Machine-learning estimates, not calculations

ML-estimated r²SCAN predicts that migration of the As interstitial in polar orthorhombic hafnium dioxide (No. 29) (1+ charge state) has a migration barrier of 1.51 eV. ML-HSE06 predicts that Re on Si's site next to a vacancy of Si in 4H-SiC (P63mc) (remark: shallow levels aren't counted) has a (+/0) donor level above the valence band of 1.04 eV.